Estimated by a model fitted to DFT

4H-SiC, F on C's site next to Zr on C's site
functional: ML-predicted HSE06
remark: shallow levels aren't counted
+2/+1 level relative to the VBM: 1.19 eV

rutile TiO2 (space group P42/mnm), 1NN complex of an extra H atom between lattice sites with a single Ta atom replacing Ti
functional: ML-predicted HSE06
remark: shallow levels aren't counted
+2/0 charge-state transition energy above the VBM: 3.11 eV

HfZrO4 (space group Pc), Li_Hf-W_Zr pair, an ordered alloy
functional: ML-estimated HSE06
remark: shallow levels aren't counted
thermodynamic -3/-4 level above the valence band: 5.21 eV

alpha-quartz GeO2, substitutional Mg on the Ge site paired with one F atom in an interstitial position at nearest-neighbour distance
functional: ML-HSE06
remark: shallow levels aren't counted
transition level above valence band (-2/-3): 4.15 eV